Surrogate-model predictions

According to surrogate r2SCAN+rVV10, Pa-3 MgTe2(110) on Fm-3m Li2S(110) has a work of separation of 0.5 J/m².